Calculated results with some random noise added

With approximate HSE06, we obtain for the Lu_Hf-Ta_Hf associate in baddeleyite-type HfO₂ a pair binding energy (Lu_Hf¹⁻ + Ta_Hf¹⁺ ⇌ (Lu_Hf–Ta_Hf)⁰, positive = bound) of 0.33 eV.